Throughout this document, values are a machine-learned model's estimates of what the named functional would produce, not calculations or measurements. Some random noise has been added.

If ML-HSE06 hybrid DFT is used for a Cu interstitial defect neighboring a S interstitial defect (Cu(i)–S(i)) in gallium(III) phosphide (GaP), the resulting binding energy E_b for neutral defects (energy cost of separating the pair) is 1.19 eV.
In ML-HSE06 hybrid DFT, the binding energy E<sub>b</sub> (neutral defects, > 0 is attractive) associated with the Nb–Cu complex (Nb<sub>Ti</sub>–Cu<sub>i</sub>) in tetragonal SrTiO<sub>3</sub> is 0.5 eV.
In ML-HSE06 hybrid DFT, the association energy for neutral defects (> 0 is attractive) associated with Au$_\text{i}$–Bi$_\text{O}$ in rhombohedral perovskite lanthanum aluminium oxide is 0.9 eV.
Using ML-HSE06 hybrid DFT, we find that the pairing energy (neutral defects, > 0 is attractive) for Mn_Ga–V_P in zinc blende GaP is about 0.48 eV.
Property: pairing energy for neutral defects (positive if bound); system: an Ag interstitial complexed with a Mo interstitial (Ag_i–Mo_i) in monoclinic ZrO2; ML-HSE06 hybrid DFT value: 0.32 eV.
This section concerns a nearest-neighbor Na<sub>B</sub>–Ta<sub>i</sub> pair in hexagonal BN, whose binding energy (positive if they attract) (between neutral defects) in ML-HSE06 hybrid DFT is 7.0 eV.
For Al on La's site next to interstitial Ta in hexagonal La2O3 (P-3m1), ML-HSE06 hybrid DFT gives the binding energy (positive if they attract) (between neutral defects) as about 2.5 eV.
Within ML-HSE06 hybrid DFT, the binding energy (positive if they attract) (between neutral defects) for the Cr_Ga–Co_i pair in gallium nitride (GaN) comes to about 1.8 eV.
For Cl at an interstitial site neighboring substitutional vanadium on the Mo site in 2H-MoS2 (P6_3/mmc), ML-HSE06 hybrid DFT gives the binding energy (neutral pair from neutral constituents, energy released on pairing) as 0.3 eV.
For silicon occupying one Mo site with the H_Mo substitutional defect as its nearest neighbour in single-layer MoTe₂, the neutral-pair binding energy at the ML-HSE06 hybrid DFT level of theory is about 1.00 eV.
For reference, the ML-HSE06 hybrid DFT pair binding energy (neutral defects, positive if bound) for a substitutional Ag atom next to a substitutional Sc atom in C (Fd-3m) is 2.33 eV.
For a system consisting of Ca on C's site next to interstitial Sc in C (Fd-3m), the ML-HSE06 hybrid DFT binding energy (positive if they attract) (between neutral defects) is about 8.3 eV.
